Machine-learning estimates, not calculations

Al(111) on top of Mo-terminated SrMoO3(001)
functional: ML-estimated r²SCAN+rVV10
remark: this method has passed no lab check, and failed one on pairs that react
work of separation: 1.85 J/m²

ScRh3(111) (Pm-3m) deposited on Pd2Si(11-21) (P-62m)
functional: ML-estimated r²SCAN+rVV10
work of separation: 3.97 J/m²

P63/mmc Nb2AlC(0001) on Fm-3m Ir(100)
functional: ML-estimated r²SCAN+rVV10
work of separation: 7.07 J/m²

CaTi2O4(010) (Cmcm) deposited on LiPb(11-20) (R-3m)
functional: ML-estimated r²SCAN+rVV10
work of separation: 1.28 J/m²

Ir3Si4(100) (Pnma) deposited on WSi2(001) (I4/mmm)
functional: ML-estimated r²SCAN+rVV10
work of separation: 3.29 J/m²

HgIn(11-20) (R-3m) deposited on Ca2AsI(10-14) (R-3m)
functional: ML-estimated r²SCAN+rVV10
remark: this method failed a lab check: work of separation
work of separation: 0.72 J/m²

NaScO2(0001) (R-3m) deposited on HfO2(111) (Fm-3m)
functional: ML-estimated r²SCAN+rVV10
work of separation: 0.53 J/m²

Pm-3m SrHg(111) on Pm-3m LaMg(100)
functional: ML-estimated r²SCAN+rVV10
work of separation: 1.49 J/m²

P4/mmm SrNb4O6(001) on P41212 Ti5Si4(001)
functional: ML-estimated r²SCAN+rVV10
work of separation: 1.87 J/m²

MoSi2(001) (I4/mmm) deposited on Hf3Si2(111) (P4/mbm)
functional: ML-estimated r²SCAN+rVV10
work of separation: 3.59 J/m²

Ti5Si3(10-10) (P63/mcm) deposited on TaIr3(100) (Pm-3m)
functional: ML-estimated r²SCAN+rVV10
work of separation: 5.54 J/m²

Nb4AlC3(0001) (P63/mmc) deposited on LaSn3(110) (Pm-3m)
functional: ML-estimated r²SCAN+rVV10
work of separation: 2.81 J/m²

Ni(001) on top of Sr2TiO4(001)
functional: ML-estimated r²SCAN+rVV10
remark: this method failed a lab check: a work of adhesion's change between two substrates
work of separation: 1.19 J/m²

CaF2(110) (Fm-3m) deposited on LaSeF(10-10) (P63/mmc)
functional: ML-estimated r²SCAN+rVV10
work of separation: 0.68 J/m²

Cmcm NaAlF4(010) on Fm-3m SnF3(100)
functional: ML-estimated r²SCAN+rVV10
work of separation: 0.3 J/m²

Fe3O4(111) (Fd-3m) deposited on HoTl(111) (Pm-3m)
functional: ML-estimated r²SCAN+rVV10
work of separation: 3 J/m²